According to ML-r²SCAN+rVV10, a-As-Te-Se (28 at.% Te and 25 at.% Se, balance As) (remark: a learned potential made the glass) has an elastic modulus of 17.9 GPa. According to ML-r²SCAN, a-Ni-Fe-S (39 at.% Fe and 7 at.% S, balance Ni) (remark: a learned potential made the glass; the modulus is about 15% above a fully relaxed glass's) has an elastic modulus of 126 GPa.